Properties predicted by machine learning for known or invented materials (not calculations):

Compound & Theory & Remark & Result \\
\hline
junction between ZnTe and ZnMgTe (56.25% Zn), strained to ZnTe (001) & ML-HSE06 with spin–orbit coupling & this method failed a lab check & conduction band offset E_c(Zn0.5625Mg0.4375Te) − E_c(ZnTe) 0.08 eV \\
junction between InGaP (93.75% In) and InAlAs (93.75% In), strained to AlP (001) & ML-HSE06 with spin–orbit coupling & this method failed a lab check & conduction band offset E_c(In0.9375Al0.0625As) − E_c(In0.9375Ga0.0625P) -0.41 eV \\
GaAs0.125Sb0.875/In0.125Ga0.875As0.8125Sb0.1875 on GaAs(001) & ML-HSE06 with spin–orbit coupling & this method failed a lab check & conduction band offset E_c(In0.125Ga0.875As0.8125Sb0.1875) − E_c(GaAs0.125Sb0.875) -0.28 eV \\
In0.25Ga0.75N/In0.375Al0.625N on In0.125Al0.875N(0001) & ML-HSE06 with spin–orbit coupling & this method failed a lab check & conduction band offset E_c(In0.375Al0.625N) − E_c(In0.25Ga0.75N) 0.28 eV \\
junction between InGaAs (37.5% In) and In0.0625Al0.875Ga0.0625As, strained to InP (110) & ML-HSE06 with spin–orbit coupling & this method failed a lab check & conduction band offset E_c(In0.0625Al0.875Ga0.0625As) − E_c(In0.375Ga0.625As) 0.81 eV \\
In0.875Ga0.125As0.8125Sb0.1875/InAs0.4375P0.5625 on GaSb(110) & ML-HSE06 with spin–orbit coupling & this method failed a lab check & conduction band offset E_c(InAs0.4375P0.5625) − E_c(In0.875Ga0.125As0.8125Sb0.1875) 0.08 eV \\
junction between In0.3125Ga0.6875As0.3125Sb0.6875 and GaAsSb (93.75% Sb), strained to InAs (001) & ML-HSE06 with spin–orbit coupling & this method failed a lab check & conduction band offset E_c(GaAs0.0625Sb0.9375) − E_c(In0.3125Ga0.6875As0.3125Sb0.6875) 0.32 eV \\
junction between CdSSe (37.5% Se) and InGaP (75% In), strained to In0.375Al0.625As (001) & ML-HSE06 with spin–orbit coupling & this method failed a lab check & conduction band offset E_c(In0.75Ga0.25P) − E_c(CdS0.625Se0.375) 0.40 eV \\
junction between In0.1875Al0.75Ga0.0625As and HgZnSe (12.5% Hg), strained to GaAs (001) & ML-HSE06 with spin–orbit coupling & this method failed a lab check & conduction band offset E_c(Hg0.125Zn0.875Se) − E_c(In0.1875Al0.75Ga0.0625As) -0.46 eV \\
junction between InAlAs (62.5% In) and AlGaAs (43.75% Al), strained to InP (001) & ML-HSE06 with spin–orbit coupling & this method failed a lab check & conduction band offset E_c(Al0.4375Ga0.5625As) − E_c(In0.625Al0.375As) 0.30 eV \\
AlSb/AlSb on GaAs(001) & ML-HSE06 with spin–orbit coupling & this method failed a lab check & conduction band offset E_c(second layer) − E_c(first layer) 0.01 eV \\
junction between InGaP (81.25% In) and GaSb, strained to InP (001) & ML-HSE06 with spin–orbit coupling & this method failed a lab check & conduction band offset E_c(GaSb) − E_c(In0.8125Ga0.1875P) 0.51 eV \\